Estimates, from a fitted model

For each compound: ML-estimated bandgap [electronvolts]; ML-estimated thermal conductivity λ [W/(cm K)]
K0.2Li1.8CoSn3Se8, 1.14 0.0085
CdIn1.94Pb0.06Se4, 1.64 0.0178
Al0.88Sb1.12Se0.3, 0.97 0.065
Ag2Mo0.7W0.3I4O14, 3.00 0.0071
K2HgGeBr6 [Pm-3m], 2.11 0.00427
Ga0.8Nd0.2S, 2.14 0.0207
Mn3WSe2O10, 3.23 0.0156
tetragonal Al2TeSe2 [I41md, No. 109], 2.83 0.0235
SrSV3AgF16, 2.15 0.0078
orthorhombic Sr0.04PrFe0.96O3 [Pnma, No. 62], 2.11 0.0491
BaHgTe4Ge, 1.20 0.0051
ErV0.94P0.06O4, 3.70 0.067
K12Al6Zn5S20, 4.00 0.0125
CsAg2Cl3, 4.12 0.00194
monoclinic Ge2Tl4O9F2 [C2/m, No. 12], 2.50 0.0258
Lu1.8Y1.2Si6N11, 4.52 0.068
Tb0.4Dy0.6VO4, 3.53 0.064
LiScSe2, 2.17 0.0261
LaCuSe0.92Bi0.08O, 2.57 0.0203
Al0.7Ga0.3P, 2.44 0.267
Ge0.5Pb0.5Se, 0.79 0.0069
RbHg2Se2, 1.50 0.00445
Cd0.02In0.99Se0.01As0.98, 0.50 0.119
NdH2BrO5, 4.74 0.0137
Ga3CuTl2Se2, 0.83 0.080
Mg3PdO2(FeO3)2, 1.56 0.0473
CaSi1.2Ge0.8O5, 6.10 0.0436
Eu3V2O8, 1.59 0.0331
hexagonal Nd3WBr3O6 [P63/m, No. 176], 3.35 0.0130
KZnAgS2, 2.79 0.0087
RbPr2NdOs2O9, 0.65 0.0206
KIn0.4Cu3.6Se3, 1.24 0.0054